Values estimated by a neural network for known or invented materials (not calculations)

We ran ML-r2SCAN with HSE06 band edges on V3Rh on β-Ga2O3(100) (remark: this method failed a lab check) and found that its electron barrier is 0.23 eV.
We ran ML-r2SCAN with HSE06 band edges on a TaSi₂/O-terminated diamond(100) Schottky junction (remark: this method failed a lab check) and found that its electron barrier is 2.97 eV.